Learned estimates of DFT results for possibly hypothetical materials (not first-principles results).

Q: What does ML-r²SCAN+U+rVV10 give for the (010) surface of Fe3Mo4Br6O24 in P-1?
A: The IP is 6.22 eV.